Surrogate-model predictions

[ML-estimated r²SCAN+rVV10] cubic ZnS(110)/triclinic HfZrO4(001) [baddeleyite (001)] interface: work of separation W_sep = 0.7 J m⁻²
[ML-estimated r²SCAN+rVV10] P63/mmc Hf(0001) on Fm-3m Co(100): work of separation W_sep = 4.77 J m⁻²
[ML-estimated r²SCAN+rVV10] 4H-CdBr2(0001) [4H polytype]/anti-Ruddlesden–Popper Ca4Bi2O(001) interface: work of separation W_sep = 0.29 J m⁻²
[ML-estimated r²SCAN+rVV10] rhombohedral Ni3Se2(01-12)/tetragonal Zr3Te(101) interface: work of separation W_sep = 3.04 J m⁻²
[ML-estimated r²SCAN+rVV10] tetragonal YSi2(001)/orthorhombic Bi2SiO5(110) interface (remark: this method failed a lab check: work of separation): work of separation W_sep = 0.82 J m⁻²
[ML-estimated r²SCAN+rVV10] tetragonal Ba2Nb5O9(001)/defect chalcopyrite ZnIn2Te4(100) interface (remark: this method failed a lab check: work of separation): work of separation W_sep = 0.93 J m⁻²
[ML-estimated r²SCAN+rVV10] tetragonal NbP(001)/MAX-phase Zr2InN(0001) interface: work of separation W_sep = 4.1 J m⁻²
[ML-estimated r²SCAN+rVV10] antiperovskite Ti3AlN(100)/cubic SrTl(111) interface: work of separation W_sep = 1.65 J m⁻²
[ML-estimated r²SCAN+rVV10] interface between La(001) and Ti-ended Ti2AlC(0001) (remark: this method has passed no lab check, and failed one on pairs that react): work of separation W_sep = 2.52 J m⁻²
[ML-estimated r²SCAN+rVV10] cubic Li2S(110)/cubic Cu3NbS4(110) interface: work of separation W_sep = 0.82 J m⁻²
[ML-estimated r²SCAN+rVV10] Imm2 Cu2GeTe3(121) on Ibam SiS2(100) (remark: this method failed a lab check: work of separation): work of separation W_sep = 0.17 J m⁻²
[ML-estimated r²SCAN+rVV10] cubic PtAl(110)/tetragonal CdSnP2(110) interface (remark: this method failed a lab check: work of separation): work of separation W_sep = 1.93 J m⁻²
[ML-estimated r²SCAN+rVV10] wurtzite-derived Zn2PN3(100)/hexagonal Na3Sb(10-10) interface: work of separation W_sep = 0.74 J m⁻²
[ML-estimated r²SCAN+rVV10] CoAl(110) on Si-ended RuSi(111) (caesium chloride structure) (remark: this method has passed no lab check, and failed one on pairs that react): work of separation W_sep = 3.5 J m⁻²
[ML-estimated r²SCAN+rVV10] cubic TmAu(111)/orthorhombic FeAl3Si2(001) interface: work of separation W_sep = 2.96 J m⁻²
[ML-estimated r²SCAN+rVV10] fluorite-type NiSi2(110)/tetragonal LuPO4(100) interface (remark: this method failed a lab check: work of separation): work of separation W_sep = 0.4 J m⁻²
[ML-estimated r²SCAN+rVV10] interface between Au(111) and TaB(111) (remark: this method has passed no lab check, and failed one on pairs that react): work of separation W_sep = 2.87 J m⁻²
[ML-estimated r²SCAN+rVV10] Fm-3m TbTe(100) on Fm-3m Pt(100): work of separation W_sep = 3.18 J m⁻²
[ML-estimated r²SCAN+rVV10] interface between TiAl(101) and MoB(110) (remark: this method has passed no lab check, and failed one on pairs that react): work of separation W_sep = 3.72 J m⁻²
[ML-estimated r²SCAN+rVV10] cubic HfRu(111)/hexagonal ZrB2(10-11) interface: work of separation W_sep = 4.06 J m⁻²
[ML-estimated r²SCAN+rVV10] marcasite-type NiSb2(101)/fcc Al(111) interface: work of separation W_sep = 1.34 J m⁻²
[ML-estimated r²SCAN+rVV10] tetragonal BaMoO4(001)/orthorhombic Ca2SnO4(010) interface: work of separation W_sep = 0.85 J m⁻²
[ML-estimated r²SCAN+rVV10] interface between Bi(0001) and NaCl(001) (remark: this method failed a lab check: a work of adhesion's change between two substrates): work of separation W_sep = 0.22 J m⁻²
[ML-estimated r²SCAN+rVV10] fcc Cu(100)/orthorhombic YSi(010) interface: work of separation W_sep = 2.29 J m⁻²
[ML-estimated r²SCAN+rVV10] P42/m La2Pd2O5(110) on R-3m Sr3P2O8(0001): work of separation W_sep = 1.15 J m⁻²
[ML-estimated r²SCAN+rVV10] Pm-3n V3Si(100) on I4/m Ta4N5(100): work of separation W_sep = 3.48 J m⁻²
[ML-estimated r²SCAN+rVV10] P63/mmc TaS2(0001) on P-3m1 BaMg2Sb2(10-11) (remark: this method failed a lab check: work of separation): work of separation W_sep = 0.78 J m⁻²
[ML-estimated r²SCAN+rVV10] hexagonal C(0001)/cubic LaPd3(100) interface: work of separation W_sep = 0.84 J m⁻²
[ML-estimated r²SCAN+rVV10] rhombohedral B13C2(01-12)/hexagonal Ho(10-10) interface: work of separation W_sep = 4.18 J m⁻²
[ML-estimated r²SCAN+rVV10] cubic Fe(111)/trigonal HfTe2(0001) interface: work of separation W_sep = 1.81 J m⁻²
[ML-estimated r²SCAN+rVV10] tetragonal FePt(101)/orthorhombic AlInN2(010) [wurtzite (10-10)] interface (remark: this method failed a lab check: work of separation): work of separation W_sep = 1.77 J m⁻²
[ML-estimated r²SCAN+rVV10] chalcopyrite AgAlTe2(110)/trigonal Te(10-10) interface: work of separation W_sep = 0.41 J m⁻²